A fitted model's guesses for possibly hypothetical materials (not first-principles results).

At the ML-r²SCAN level, Zr2TaRu3 [Immm] shows a volume-specific absorption cross-section σ_abs/V of a small sphere in H₂O (400–700 nm) of 8.62 μm²/μm³.
At the ML-r²SCAN level, Al4CrFeRh [P3m1] shows a volume-specific absorption cross-section σ_abs/V of a small sphere in H₂O (400–700 nm) of 13.9 μm²/μm³.
According to ML-r²SCAN, Y2Rh3AgAl4 [P-4m2] has a volume-specific absorption cross-section σ_abs/V of a small sphere in H₂O (400–700 nm) of 23.0 μm²/μm³.
At the ML-r²SCAN level, Sr4YbGa7Ge2Rh12 [P6_3/mmc] shows a volume-specific absorption cross-section σ_abs/V of a small sphere in H₂O (400–700 nm) of 20.9 μm²/μm³.
According to ML-r²SCAN, ZrTaSi2Te22Ir8 [P1] has a volume-specific absorption cross-section σ_abs/V of a small sphere in H₂O (400–700 nm) of 8.89 μm²/μm³.
According to ML-r²SCAN, Ti4P3N [Pm-3m] has a volume-specific absorption cross-section σ_abs/V of a small sphere in H₂O (400–700 nm) of 15.8 μm²/μm³.
According to ML-r²SCAN, LaTc2Si2 [P-3m1] has a volume-specific absorption cross-section σ_abs/V of a small sphere in H₂O (400–700 nm) of 13.5 μm²/μm³.
According to ML-r²SCAN, SrZrCo2 [P4/mmm] has a volume-specific absorption cross-section σ_abs/V of a small sphere in H₂O (400–700 nm) of 15.3 μm²/μm³.